compound & symmetry & case & method & remark & result \\
\hline
BaCaSi & Pnma & interstitial H & an ML model of the study of a defect (r2SCAN, against HSE06's band edges) & further charges may be stable & E$_{form}$ (mid-gap Fermi level, growth conditions favoring the defect) 0.4 eV \\
Sr$_{4}$Nb$_{2}$O$_{9}$ & No. 165 & - & ML-r2SCANh & without LO-TO splitting & top zone-centre optical mode 760 cm⁻¹ \\
amorphous Ge6Se70S24 & - & - & ML-r2SCAN+rVV10 & a learned potential made the glass & E$_{form}$ 0.0 eV per atom \\
BeSnAsP & I212121 & C on As's site & ML-r2SCAN with HSE06 band edges & further charges may be stable & transition level ε(0/−) measured from the VBM 0.0 eV \\
HgCdTe$_{2}$ & No. 115 & Cd-site Pr (Pr$_{\mathrm{Cd}}$) & ML-HSE06 hybrid DFT & further charges may be stable; 4f levels left out & transition level ε(0/−) measured from the VBM 1.0 eV \\
junction between In$_{0.5625}$Al$_{0.4375}$As$_{0.0625}$P$_{0.9375}$ and GaAs, strained to GaAs (110) & - & - & ML-HSE06 + SOC & this method failed a lab check & VBM of In$_{0.5625}$Al$_{0.4375}$As$_{0.0625}$P$_{0.9375}$ relative to GaAs -0.6 eV \\
InAsS$_{4}$ & No. 82 & In-site Si (Si$_{\mathrm{In}}$) & ML-HSE06 hybrid DFT & further charges may be stable & transition level ε(0/−) measured from the VBM 2.2 eV \\
Hf$_{4}$Ga$_{7}$AuS$_{4}$ & No. 8 & (20-1) face & ML-r2SCAN meta-GGA & - & electron work function 4.3 eV \\
amorphous Bi68Hf32 oxynitride with 22% N & - & - & ML-r2SCAN+rVV10 & a learned potential made the glass & mass density (ρ) 8.8 g/cc \\
LaPt2 on GaSb(001) & - & - & ML-r2SCAN with HSE06 band edges & this method failed a lab check & n-type Schottky barrier height 0.2 eV \\
Li$_{3}$AlIn$_{2}$Si$_{3}$ & No. 186 & (10-10) face & ML-r2SCAN meta-GGA & - & electron work function 3.3 eV \\
ScAl$_{3}$(111) [Pm-3m]/InGaN$_{2}$(010) [Pmc2$_{1}$] [wurtzite (10-10)] contact & - & - & ML-r2SCAN+rVV10 with HSE06 band edges & this method failed a lab check & n-type Schottky barrier height -0.1 eV \\
Sc$_{5}$Mo$_{2}$C$_{7}$ & No. 65 & (041) face & ML-r2SCAN meta-GGA & - & CO adsorption energy using the regularized-restored SCAN (r²SCAN) functional -2.2 eV \\
KPdCl$_{5}$ & No. 19 & (011) face & ML-r2SCAN meta-GGA & - & surface energy 0.1 J m-2 \\
glassy SrO–SiO$_{2}$ (64 mol% SrO, 36 mol% SiO$_{2}$) & - & - & ML-r2SCAN meta-GGA & a learned potential made the glass & E$_{form}$ -3.2 eV per atom \\
Sr$_{4}$SnS$_{5}$ & No. 79 & - & ML-r2SCAN meta-GGA & without LO-TO splitting & top zone-centre optical mode 229 cm⁻¹ \\
Cu$_{2}$GaAlSe$_{4}$ & No. 82 & Ga-site Mg (Mg$_{\mathrm{Ga}}$) & ML-DD-RSH-CAM & further charges may be stable & transition level ε(0/−) measured from the VBM 0.3 eV \\
UP2S7 & Fddd & U and P on each other's sites, charge: 0 & ML-r2SCAN+rVV10 & - & defect formation energy E$_{form}$ of a closely spaced antisite pair 3.0 eV \\
Mg$_{4}$Nb$_{2}$O$_{9}$ & No. 14 & - & ML-r2SCAN meta-GGA & without LO-TO splitting & top zone-centre optical mode 838 cm⁻¹ \\
amorphous Si2Tb2O7 on 4H-SiC & - & - & ML-r2SCAN with hybrid band edges & a learned potential made the glass; this method failed a lab check; 4f levels left out & electron barrier height 1.6 eV \\
Ni$_{3}$Si & No. 194 & - & ML-r2SCAN meta-GGA & - & unscreened plasma frequency 4.3 eV \\
amorphous Si81B19 oxynitride with 48% N & - & - & ML-r2SCAN with HSE06's shift & a learned potential made the glass; this method failed a lab check & predicted band gap energy by the Tauc method 5.1 eV \\
ZnPdF$_{6}$(0001) [R-3]/MgO(100) [Fm-3m] interface & - & - & ML-r2SCAN+rVV10 with HSE06 band edges & - & VBM of ZnPdF$_{6}$ relative to MgO -2.3 eV \\
Na$_{2}$Sr$_{22}$Si$_{8}$O$_{39}$ & No. 83 & - & ML-r2SCAN meta-GGA & - & predicted band-gap energy 4.1 eV \\
SbTi3V2(PO4)6 & R3 & - & ML-HSE06 hybrid DFT & - & predicted band-gap energy 1.4 eV \\
MoTe$_{2}$(001) [P2$_{1}$/m]/HgF$_{2}$(100) [Fm-3m] contact & - & - & ML-r2SCAN+rVV10 with HSE06 band edges & this method failed a lab check & n-type Schottky barrier height 0.0 eV \\
Sc$_{18}$Al$_{3}$Sn$_{2}$Ge & No. 164 & - & ML-r2SCAN meta-GGA & - & unscreened plasma frequency 1.7 eV \\
Ba$_{2}$Hg(BO$_{3}$)$_{2}$ & No. 41 & carriers: electrons & ML-HSE06 with spin-orbit coupling where it matters, over all directions & - & average electron effective mass 0.7 mₑ \\
In$_{3}$Po$_{2}$Te$_{2}$ & No. 166 & - & ML-r2SCAN meta-GGA & - & electrical resistivity at 300 K 70 μΩ·cm \\
glassy Si$_{22}$As$_{23}$S$_{55}$ (at.%) & - & - & ML-r2SCAN+D3 & a learned potential made the glass & E$_{form}$ -0.4 eV per atom \\
Ba8HfTi7O24 & I4mm & - & ML-HSE06 hybrid DFT & - & predicted band-gap energy 3.4 eV \\
Bi$_{2}$Se$_{3}$ monolayer contacted by Ti$_{2}$CCl$_{2}$ & - & - & ML-r2SCAN+rVV10 with HSE06 band edges & this method failed a lab check & n-type Schottky barrier height -0.6 eV \\